About these data: all values are estimated by a machine-learned model of the named method and are neither calculated nor measured. Some random noise has been added.

For Cu(111) on SnO2(101) (rutile structure) with 8.6 atoms/nm² of H between them (remark: this method failed a lab check: a work of adhesion's change between two substrates), the relaxed separation energy per unit area at the estimated r2SCAN+rVV10 level of theory is 1.02 J/m².
Property: impurity-modified work of separation; system: the interface between Sn(100) and RuB2(210) (ruthenium diboride structure) containing H at 2.6 atoms per nm² (remark: this method has passed no lab check, and failed one on pairs that react); estimated r2SCAN+rVV10 value: 1.4 J/m2.
The estimated r2SCAN functional places the work of adhesion (energy per area to part the interface into relaxed surfaces, leaving the impurity where the energy is lower) for a film of TiN(001) on Ti-ended Ti3SiC2(0001) (312 MAX structure) with 7.2 atoms of B per square nanometre at the interface (remark: not checked against measurements) at 3.31 J/m2.
The value we adopt for the estimated r2SCAN relaxed work of separation (cost per unit area of detaching the film, with the impurity on the more favourable face) of Ir(001) in contact with rock salt-type TiN(001) across an interface containing an amount of Zr equivalent to 0.27 ML (remark: not checked against measurements) is about 1.2 J/m².
Property: relaxed film-substrate work of separation; system: TiAl(101) bonded to baddeleyite-type HfO2(-111) with 2.3e14 Mg atoms per square centimetre in between (remark: this method failed a lab check: a work of adhesion's change between two substrates); estimated r2SCAN+rVV10 value: 1.1 J/m2.
The estimated r2SCAN+rVV10 prediction for the impurity-modified work of separation of Pt(001) on Si2N2O(110) (sinoite structure) with 6.9e14 atoms/cm² of H between them (remark: this method failed its lab check) is 1.8 J/m2.
For the work of separation for the Ir(001)/Bi2O3(010) (bismite structure) junction incorporating 3.3 atoms of H per square nanometre (remark: this method failed a lab check: a work of adhesion's change between two substrates), the estimated r2SCAN+rVV10 value is about 1.4 J/m².
The entry for a film of Ta(110) on Ti5Si3(10-10) (Mn5Si3 structure) with O at a coverage of 1 ML at the interface (remark: not checked against measurements) records the estimated r2SCAN relaxed separation work as 1.88 J/m².
Estimated r2SCAN | a film of Cd(0001) on B-ended aluminium diboride-type AlB2(0001) with an amount of C equivalent to 0.29 ML at the interface (remark: not checked against measurements) | work of separation | 0.7 J/m2
According to estimated r2SCAN, the relaxed interfacial work of separation for the Sr(001)-on-Zr-ended aluminium diboride-type ZrB2(0001) interface carrying 7.7e14 atoms/cm² of F (remark: not checked against measurements) equals 1.0 J/m2.
The table lists the estimated r2SCAN interfacial work of separation for the interface between Rh(001) and lithium niobate-type LiNbO3(11-20) containing a sheet density of 1.3e15 F atoms per cm² (remark: not checked against measurements) as about 0.17 J/m².
